a (310)-oriented Bi2GeO5 surface (Cmc21, No. 36) was studied in ML-GGA-PBEsol, where its ionization energy equals 6.29 eV. Within ML-r2SCAN+rVV10, averaged at 300 K, Ni2SiO4 spinel is found to have a mean hole mass of 2.47 mₑ. Within ML-r²SCAN, Cu2CdGeSeTe3 (Cm) is found to have a mean lattice thermal conductivity with one isotope of each element at 300 K by the Boltzmann equation in r2SCAN of 4.4 W/(m K). Al0.58Si0.42O1.397N0.209 glass was studied in ML-r2SCAN+rVV10 (remark: a learned potential made the glass), where its formation energy equals -2.80 eV/atom.